Estimated by a model fitted to DFT

Compound & Space group & System & Functional & Pairing energy (positive = bound) for Mn_i³⁺ + O_i²⁻ ⇌ (Mn_i-O_i)¹⁺ [eV] \\
\hline
polar orthorhombic hafnium oxide & Pca2_1 & pair made of an oxygen interstitial and a manganese interstitial defect & surrogate hybrid DFT (HSE06) & 1.78 \\